Estimated by a model fitted to DFT

Crystal & Theory & Remark & Work of separation W$_{sep}$ [J m-2] \\
\hline
tetragonal BaWO$_4$(001)/orthorhombic BaTiO$_3$(100) & ML-r2SCAN+rVV10 & - & 1.18 \\
tetragonal Ta$_2$Si(101)/rhombohedral GaF$_3$(01$\bar{1}$2) & ML-r2SCAN+rVV10 & this method failed a lab check: work of separation & 1.33 \\
Pm-3m PdCu3(100) on I-4 ZnGa2S4(100) & ML-r2SCAN+rVV10 & this method failed a lab check: work of separation & 1.46 \\
hexagonal Na$_3$As(10$\bar{1}$0)/cubic C(110) & ML-r2SCAN+rVV10 & - & 0.89 \\
Ba(110) deposited on WO$_2$(111) (tugarinovite type) & ML-r2SCAN+rVV10 & this method has passed no lab check, and failed one on pairs that react & 1.6 \\
Pm-3m ThTe(100) on C2/c Bi2Se3O10(100) & ML-r2SCAN+rVV10 & this method failed a lab check: work of separation & 7.27 \\
AgMg(110) deposited on RuO$_2$(100) (rutile type) & ML-r2SCAN+rVV10 & this method has passed no lab check, and failed one on pairs that react & 2.55 \\
hexagonal Ta$_4$AlC$_3$(0001)/cubic Yb(100) & ML-r2SCAN+rVV10 & - & 2.56 \\
P63/mmc Re(10-10) on Fm-3m HfO2(111) & ML-r2SCAN+rVV10 & this method failed a lab check: work of separation & 1.41 \\
Fm-3m Pd(111) on Fd-3m Si(100) & ML-r2SCAN+rVV10 & this method failed a lab check: work of separation & 3.84 \\
tetragonal Ca$_2$ZnN$_2$(110)/monoclinic MgV$_2$O$_6$(001) & ML-r2SCAN+rVV10 & - & 1.41 \\
P63/mmc TiSe(10-10) on Fddd RuAl2(101) & ML-r2SCAN+rVV10 & this method failed a lab check: work of separation & 1.75 \\